## CaSbAsO6 (P312)
ML-r²SCAN results
static dielectric constant κ: 9

## amorphous As–Sb–Se (20 at.% As, 16 at.% Sb and 64 at.% Se)
ML-r²SCAN+D3 results
remark: a learned potential made the glass
estimated band gap excluding tail states: 1.5 eV